Neural-network predictions

Compound, Space group, Case, Theory, Remark, Result
CdMgP₄Si₂, No. 82, Oᵢ, "ML-r2SCAN+rVV10, against HSE06's band edges", -, ionisation energy of the defect's deepest level with respect to the closer band edge 0.52 eV
Ga₂H₃₂I₂N₂O₂Sr₁₆, No. 2, -, ML-r2SCAN+rVV10, -, E_CB2 − E_CB1 0.27 eV
AlGa₆Sr₄Zn, No. 176, -, ML-DFT (r2SCAN), -, ħω of the lowest plasmon 11.7 eV
LaAl5O9, Cm, -, ML-DFT (r2SCAN), -, electron effective mass for density of states calculations 3.2 mₑ
Li₉Na₂O₃₀RbSi₁₂, No. 12, -, ML-r2SCAN+rVV10, -, zero-point energy (ZPE) 93 meV/atom
Ba₅N₆Si₂, No. 12, Siᵢ, ML-r2SCAN with HSE06 band edges, further charges may be stable, (+1/0) donor level below the conduction band 0.64 eV
Ag3AuTe2, I4132, Sr on Ag's site, ML-DD-RSH-CAM, further charges may be stable, (0/-1) acceptor level below the conduction band 0.01 eV
Li₂O₆PaTa, No. 146, -, ML-DFT (r2SCAN), -, effective mass of electrons in the (001) plane 18.5 mₑ